Machine-learning estimates, not calculations

MgO (Fm-3m), Sb migration by the interstitial mechanism, rock-salt, charge +1 by ML-r²SCAN -> migration barrier 0.83 eV
C (Fd-3m), Si_{C}-W_{C} by ML-predicted HSE06 -> binding energy (isolated defects minus complex) for Si_{C}^{×} + W_{C}^{×} ⇌ (Si_{C}-W_{C})^{×} -0.6 eV
hexagonal La2O3, Ge_{La}-N_{O} by ML-estimated HSE06 (remark: shallow levels aren't counted) -> (+5/+6) defect level below the bottom of the conduction band 4.24 eV
rhombohedral perovskite LaAlO3, Zn-on-La substitution next to the vanadium interstitial by ML-predicted HSE06 -> binding energy (isolated defects minus complex) for Zn_{La}′ + vanadium_{i}^{•••} ⇌ (Zn_{La}-vanadium_{i})^{••} 1.93 eV
wurtzite GaN (P63mc), Al on Ga's site next to interstitial Cu by ML-estimated HSE06 -> binding energy (isolated defects minus complex) for neutral defects 0.09 eV
beta-Ga2O3 (C2/m), Cu interstitial next to the vanadium interstitial by ML-predicted HSE06 -> binding energy (isolated defects minus complex) for Cu_{i}^{••} + vanadium_{i}^{••} ⇌ (Cu_{i}-vanadium_{i})^{••••} -0.77 eV
SnO (P4/nmm), S migration by the vacancy mechanism, tetragonal, on O's site, paired with a vacancy of O, charge 0 by ML-estimated r²SCAN -> migration barrier 1.97 eV
wurtzite AlN (P63mc), Ba on Al's site next to interstitial C by ML-HSE06 (remark: shallow levels aren't counted) -> (-1/0) defect level above the top of the valence band 3.05 eV
4H-SiC (P63mc), Cl on C's site next to interstitial Na by ML-estimated HSE06 -> binding energy (isolated defects minus complex) for Cl_{C}^{••} + Na_{i}^{•} ⇌ (Cl_{C}-Na_{i})^{•••} -0.58 eV
monoclinic HfO2, Li_{Hf}-Fe_{i} by estimated HSE06 (remark: shallow levels aren't counted) -> (-2/-1) defect level above the top of the valence band 3.41 eV
m-ZrO2, Zn_{Zr}-Cl_{i} by ML-estimated HSE06 -> binding energy (isolated defects minus complex) for n-type limit, EF = Ec 0.38 eV
InGaZnO4 (P2/m), Ga_{Zn}-Ge_{Zn}, ordered arrangement of the alloy atoms by surrogate HSE06 -> binding energy (isolated defects minus complex) for Ga_{Zn}^{•} + Ge_{Zn}^{••} ⇌ (Ga_{Zn}-Ge_{Zn})^{•••} -0.71 eV
orthorhombic Si2N2O, Se_{i} diffusion, neutral by ML-estimated r²SCAN -> migration barrier 0.72 eV
zircon-type HfSiO4, Mn_{i} diffusion, +1 charge state by ML-estimated r²SCAN -> migration barrier 0.57 eV
cubic Y2O3 (Ia-3), Cl_{O}-F_{O} by surrogate HSE06 (remark: shallow levels aren't counted) -> (0/+2) defect level above the top of the valence band 4.7 eV
wurtzite ZnO (P63mc), Y on Zn's site next to a vacancy of Zn by estimated HSE06 (remark: shallow levels aren't counted) -> (-1/0) defect level above the top of the valence band 0.74 eV